Surrogate-model predictions

monoclinic HfO2 (P21/c), Ba on Hf's site next to Fe on Hf's site by surrogate DFT-HSE06 (remark: shallow levels aren't counted) -> (3−/4−) CTL above the VBM 3.97 eV